Estimated by a model fitted to DFT

[ML-estimated HSE06] HfZrO4 [Pc], first-neighbour pair formed by Zn substituting for Hf and a single Hf vacancy, an ordered alloy: equilibrium binding energy at the host's own trapped hole's level = 1.1 eV
[surrogate HSE06] zinc-blende AlAs, F on As's site next to interstitial Cu: binding energy evaluated at the conduction band's bottom = 1.5 eV
[estimated HSE06] ceria (CeO2), La_Ce substitution next to Zr in place of one Ce atom: binding energy associated with La_Ce(-1) + Zr_Ce(+1) → La_Ce–Zr_Ce(0) = 0.45 eV
[ML-predicted HSE06] α-Al2O3, Sn on Al's site next to interstitial N: pair binding energy for a Fermi level at the valence band's top = -1.1 eV
[ML-estimated HSE06] diamond cubic Si [Fd-3m], Sb_Si-Cr_i complex: equilibrium binding energy at mid-gap = -0.36 eV
[surrogate HSE06] monoclinic HfO2 [P21/c], Cu_i interstitial paired with interstitial F: neutral binding energy = 4.36 eV
[estimated HSE06] rutile TiO2, 1NN complex of one Ni atom in an interstitial position with a vacancy on the O sublattice: binding energy (positive if they attract) (v_O(+2) + Ni_i(0) → v_O–Ni_i(+2)) = 0.48 eV
[ML-HSE06] diamond (C), Be in place of one C atom beside Ba in place of one C atom: binding energy with the Fermi level at the conduction band's bottom = -0.69 eV
[ML-HSE06] zinc-blende ZnS [F-43m], one F atom in place of a host S atom in the first coordination shell of Ag substituting for Zn: Fermi-level-dependent binding energy at mid-gap = 1.05 eV
[ML-HSE06] InGaZnO4 [P2/m], vacancy of Ga next to a vacancy of Zn, an ordered alloy: binding energy (positive if they attract) (between neutral defects) = 1.2 eV
[ML-HSE06] cubic Y2O3 [Ia-3], tin atom occupying an yttrium site next to a missing oxygen atom: binding energy of the -1 complex = 1.25 eV
[ML-estimated HSE06] wurtzite ZnO, 1NN complex of a single Re atom replacing Zn with N occupying one O site: binding energy evaluated at mid-gap = 2.05 eV
[estimated HSE06] beta-Si3N4, Sb at a site normally held by Si with an extra H atom between lattice sites as its nearest neighbour: binding energy for E_F pinned at mid-gap = 1.07 eV
[estimated HSE06] HfSiO4 [I41/amd], Sn on Hf's site next to Zr on Si's site: binding energy (positive if they attract) (Fermi level at the valence band's top) = 0.21 eV
[ML-predicted HSE06] BN [F-43m], B_N-F_N pair: binding energy (Fermi level at the valence band's top) = -0.33 eV
[ML-HSE06] wurtzite GaN [P63mc], Mo_Ga-Be_i complex: binding energy associated with Mo_Ga(0) + Be_i(+2) + e⁻ → Mo_Ga–Be_i(+1) = 1.03 eV
[ML-predicted HSE06] 4H-SiC, Ca_Si substitutional defect as a nearest neighbour of Al substituting for C: binding energy when E_F lies at the conduction band's bottom = -1.22 eV
[surrogate HSE06] α-quartz SiO2, Be at an interstitial site next to As substituting for Si: fixed-charge binding energy (q = -1) = 1.17 eV
[ML-predicted HSE06] wurtzite BeO, Li at an interstitial site immediately neighbouring an empty O lattice site: energy lowering upon pairing, v_O(-1) + Li_i(+1) → v_O–Li_i(0) = 3.12 eV
[ML-predicted HSE06] wurtzite AlN [P63mc], Fe_Al-V_N pair: binding energy (positive if they attract) (Fe_Al(-1) + v_N(+1) → Fe_Al–v_N(0)) = 1.77 eV
[estimated HSE06] rutile GeO2 [P42/mnm], Cl on O's site next to F on O's site: binding energy in the neutral charge state = 0.04 eV
[ML-HSE06] β-Ga2O3, one Mn atom in place of a host Ga atom with substitutional Fe on the Ga site as its nearest neighbour: reaction energy gain for Fe_Ga(+1) + Mn_Ga(+1) → Fe_Ga–Mn_Ga(+2) = -0.06 eV
[ML-estimated HSE06] zinc-blende CdTe, As_Cd-Ti_Cd pair: binding energy (positive if they attract) (As_Cd(0) + Ti_Cd(0) → As_Cd–Ti_Cd(0)) = 0.29 eV
[estimated HSE06] zinc-blende GaP [F-43m], V_Ga defect in the first coordination shell of Sn on the Ga sublattice: binding energy of the complex formed via Sn_Ga(+1) + v_Ga(-3) → Sn_Ga–v_Ga(-2) = 1.11 eV